Mo$_{4}$WS$_{6}$O$_{6}$ (space group P-6m2, hexagonal), temperature: 300 | ML-r2SCAN+rVV10 | direction-averaged phonon thermal conductivity of the isotopically pure crystal at 300 K from the Boltzmann transport equation with r2SCAN 90 W/(m·K)
LiCoPd$_{2}$O$_{4}$ (space group P4/nmm, tetragonal), at T = 300 K | ML-r²SCAN | κ$_{lat}$ without phonon-isotope scattering 37 W/(m·K)
HfH4C4O6 (space group C2221), at 300 K | ML-r²SCAN | κ$_{lat}$ without phonon-isotope scattering 1.8 W/(m·K)
MnOF$_{2}$ (space group P2$_{1}$/c, monoclinic), at T = 300 K | ML-r2SCAN+U | κ$_{lat}$ without phonon-isotope scattering 2.7 W/(m·K)
LiB$_{3}$O$_{2}$N$_{2}$ (space group P-4m2, tetragonal), at T = 300 K | ML-r²SCAN | κ$_{lat}$ without phonon-isotope scattering 77 W/(m·K)
CsNdZnTe3 (space group Cmcm) | ML-r²SCAN | direction-averaged phonon thermal conductivity of the isotopically pure crystal at 300 K from the Boltzmann transport equation with r2SCAN 0.8 W/(m·K)
Cs$_{2}$AuPS$_{4}$ (space group Pbcm, orthorhombic), temperature: 300 | ML-r2SCAN+rVV10 | direction-averaged phonon thermal conductivity of the isotopically pure crystal at 300 K from the Boltzmann transport equation with r2SCAN 0.5 W/(m·K)
Ra$_{16}$Sb$_{16}$Se$_{33}$S$_{11}$ (space group P2$_{1}$, monoclinic) | ML-r²SCAN | direction-averaged phonon thermal conductivity of the isotopically pure crystal at 300 K from the Boltzmann transport equation with r2SCAN 0.4 W/(m·K)